Within ML-HSE06, Zn<sub>2</sub>CN<sub>2</sub>F<sub>2</sub> in P-3m1 is found to have an estimated band gap of 4.41 eV.
Within ML-HSE06 on a learned potential's paths, interstitial tellurium diffusion in Zn<sub>3</sub>Mg<sub>9</sub>Te<sub>4</sub>S<sub>8</sub> in Cmc2<sub>1</sub> (ion charge: 2, path: the easiest) is found to have an activation barrier for hopping of 0.41 eV.
SrSi<sub>2</sub>O<sub>5</sub> in Cmce was studied in ML-r²SCAN, where its m<sub>h</sub> equals 2.19 m_0.
Np<sub>2</sub>Li<sub>3</sub>NaSe<sub>6</sub> in C2/m was studied in ML-r²SCAN (remark: without LO-TO splitting), where its highest Γ-point phonon frequency equals 268 cm-1.
GaN(10-10) covered by TiGe<sub>2</sub> was studied in ML-r²SCAN, where its interfacial energy equals 0.96 J/m2.
A substitutional thulium impurity at the bismuth site in Bi<sub>4</sub>Mg<sub>5</sub>Ba in P-3m1 (growth conditions giving the lowest defect formation energy) was studied in ML-r²SCAN+rVV10 with HSE06 band edges (remark: further charges may be stable), where its midgap formation energy equals 2.51 eV.
ScMgCuSe<sub>3</sub> in Cmcm was studied in ML-r²SCAN, where its electronic contribution to the dielectric constant from r2SCAN equals 9.1.
amorphous TeO<sub>2</sub>-HfO<sub>2</sub> (molar ratio 70:30) was studied in ML-r²SCAN+rVV10 (remark: a learned potential made the glass), where its modulus of elasticity equals 58 GPa.
Within ML-r²SCAN, Zr<sub>4</sub>Ti<sub>2</sub>C<sub>5</sub> in C2/m is found to have a bulk resistivity at room temperature of 23.0 μΩ cm.
amorphous As<sub>42</sub>S<sub>25</sub>Sb<sub>15</sub>Si<sub>13</sub>Te<sub>5</sub> was studied in ML-HSE06 (remark: a learned potential made the glass), where its estimated bandgap without tail states equals 1.83 eV.
La<sub>2</sub>SrTe<sub>4</sub> in I-42d was studied in ML-HSE06, where its clamped-ion dielectric permittivity ε(∞) equals 8.9.
GaCrSO<sub>2</sub> (01-1) in P1 (from the bulk band edges) was studied in ML-r²SCAN, where its valence band maximum below the vacuum level equals 6.14 eV.
I41/amd Sn(101) on Pm-3m NiAl(111) was studied in ML-r²SCAN+rVV10 (remark: this method failed a lab check), where its ideal work of separation (W<sub>sep</sub>) equals 2.61 J/m2.
Within ML-r²SCAN, the (111) surface of ZrPd in Pm-3m is found to have an electron work function of 3.49 eV.
Within ML-r²SCAN+rVV10 with HSE06 band edges, an InPS<sub>4</sub>(100)/rhombohedral GeTe(11-20) heterostructure is found to have a valence band step from GeTe to InPS<sub>4</sub> of -2.08 eV.
Within ML-HSE06, the (001) surface of Al2SiSe in I-42d (from the bulk band edges) is found to have a valence band maximum below the vacuum level of 5.76 eV.